{"formula": "Si0.55Mg0.38Ge0.07O1.62 glass", "xc": "ML-r2SCAN+rVV10", "remark": "a learned potential made the glass", "ΔE_form [eV/atom]": -2.87}
{"formula": "potassium beryllium phosphate", "sg": "Pna2_1", "case": "cobalt interstitial defect (Co_i), in the growth that favours it most", "xc": "ML-r2SCAN with HSE06 band edges", "remark": "further charges may be stable", "E_form (EF at midgap) [eV]": 2.88}
{"formula": "RuMo3", "sg": "P4/mmm", "xc": "ML-r2SCAN meta-GGA", "remark": "without LO-TO splitting", "highest Γ-point phonon frequency [cm^-1]": 252}
{"formula": "Ga0.62Sn0.38O1.69 glass", "xc": "ML-r2SCAN+rVV10", "remark": "a learned potential made the glass", "gravimetric density [g/cm^3]": 5.91}
{"formula": "PbHfxTi1−xO3 (x = 0.25)/Ba0.5Ca0.5Sn0.75Ti0.25O3 heterostructure (substrate: SrTiO3(001))", "xc": "an ML model of a dielectric-dependent hybrid+SOC", "remark": "this method failed a lab check", "CBO (Ba0.5Ca0.5Sn0.75Ti0.25O3 relative to PbHf0.25Ti0.75O3) [eV]": 1.19}
{"formula": "Ni3RuP3", "sg": "P-1", "xc": "ML-r2SCAN+rVV10", "ΔEf [eV/atom]": -0.51}
{"formula": "CuBiO2", "sg": "P2_1/m", "case": "chromium replacing copper (Cr_Cu)", "xc": "ML-r2SCAN+rVV10 with HSE06 band edges", "remark": "further charges may be stable", "(0/1-) acceptor level above the valence band [eV]": 1.78}
{"formula": "AuNaC2", "sg": "P4/mmm", "case": "at 300 K", "xc": "ML-r2SCAN meta-GGA", "monoisotopic lattice thermal conductivity [W/m·K]": 11.0}